Machine-learning estimates, not calculations

Formula  Method  Remark  Work of separation [J/m²]
hexagonal LiPd (10$\bar{1}$0) with a 413 MAX phase AlTi$_{4}$N$_{3}$ (0001) overlayer  surrogate r2SCAN+rVV10  -  4.07
hexagonal Cr$_{2}$AlC (0001) with a cubic Ni$_{3}$Ge (111) overlayer  surrogate r2SCAN+rVV10  -  4.81
tetragonal TaP (001) with a cubic TiW (110) [bcc (110)] overlayer  surrogate r2SCAN+rVV10  -  4.83
Nb$_{2}$C (0001) covered by Bi (0001)  surrogate r2SCAN+rVV10  this method has passed no lab check, and failed one on pairs that react  2.14
I4/m Zr5Te4(110) on Immm LiC(112)  surrogate r2SCAN+rVV10  this method failed a lab check: work of separation  0.82
cubic Ar (110) with a cubic MnS (100) overlayer  surrogate r2SCAN+rVV10  -  0.16
mullite-type Bi$_{2}$Al$_{4}$O$_{9}$ (010) with a cubic LaRu$_{2}$ (110) overlayer  surrogate r2SCAN+rVV10  this method failed a lab check: work of separation  2.48
fcc Ni (111) with a cubic MgAu (110) overlayer  surrogate r2SCAN+rVV10  -  2.93
TiSi$_{2}$ (111) [Fddd] with an orthorhombic CoB (210) overlayer  surrogate r2SCAN+rVV10  -  2.75
Ni$_{2}$Si (101) covered by Sr (111)  surrogate r2SCAN+rVV10  this method has passed no lab check, and failed one on pairs that react  2.29
antifluorite Mg$_{2}$Si (111) with an orthorhombic La$_{2}$TiO$_{5}$ (001) overlayer  surrogate r2SCAN+rVV10  -  1.43
R-3m Y2C(0001) on Fm-3m La(111)  surrogate r2SCAN+rVV10  -  1.76
Pm-3m ZrRu(110) on F-43m ZnS(100)  surrogate r2SCAN+rVV10  this method failed a lab check: work of separation  2.34
CoSi$_{2}$ (111) covered by Fe (110)  surrogate r2SCAN+rVV10  this method has passed no lab check, and failed one on pairs that react  3.84
hexagonal Tm (10$\bar{1}$1) with a fcc Al (111) overlayer  surrogate r2SCAN+rVV10  -  2.6
tetragonal Cu$_{2}$ZnGeSe$_{4}$ (101) with an orthorhombic Cr$_{3}$C$_{2}$ (101) overlayer  surrogate r2SCAN+rVV10  this method failed a lab check: work of separation  2.62
B-ended AlB$_{2}$ (0001) covered by La (111)  surrogate r2SCAN+rVV10  this method has passed no lab check, and failed one on pairs that react  3.74
Fm-3m Pt(111) on Fm-3m Cs2GeF6(111)  surrogate r2SCAN+rVV10  this method failed a lab check: work of separation  0.33
Pm-3m ScPt3(110) on Immm LiC(011)  surrogate r2SCAN+rVV10  this method failed a lab check: work of separation  2.28
monoclinic As$_{2}$Te$_{3}$ (001) with an orthorhombic W$_{2}$C (101) overlayer  surrogate r2SCAN+rVV10  this method failed a lab check: work of separation  2.71
hexagonal Hf (10$\bar{1}$0) with a L10 MnPt (110) overlayer  surrogate r2SCAN+rVV10  -  4.29
half-Heusler DyNiSb (100) with a cubic PbTe (100) overlayer  surrogate r2SCAN+rVV10  -  1.44
Fm-3m PtIn2(111) on P-31m Ta2N(0001)  surrogate r2SCAN+rVV10  -  2.99
tetragonal Nb$_{21}$S$_{8}$ (110) with a marcasite-type NiSb$_{2}$ (010) overlayer  surrogate r2SCAN+rVV10  -  2.94
cubic SrSe (100) with a rhombohedral NaHF$_{2}$ (01$\bar{1}$2) overlayer  surrogate r2SCAN+rVV10  -  0.43
hexagonal YB$_{2}$ (10$\bar{1}$0) with a cubic ScAl$_{3}$ (111) overlayer  surrogate r2SCAN+rVV10  -  3.63
fcc Pt (111) with a cubic SrHg (100) overlayer  surrogate r2SCAN+rVV10  -  3.27
P42/mnm MoO2(100) on Pm-3m FeCo(110)  surrogate r2SCAN+rVV10  -  2.24
paraelectric BaAl$_{2}$O$_{4}$ (0001) with a tetragonal BaTe$_{3}$ (100) overlayer  surrogate r2SCAN+rVV10  -  0.41
cubic InSb (100) with a cubic ScPt$_{3}$ (100) overlayer  surrogate r2SCAN+rVV10  this method failed a lab check: work of separation  2.78
Im-3m Nb(111) on Pm-3m LaMg(110)  surrogate r2SCAN+rVV10  -  2.61
Immm Na2PtO2(011) on R-3m B(01-12)  surrogate r2SCAN+rVV10  -  2.66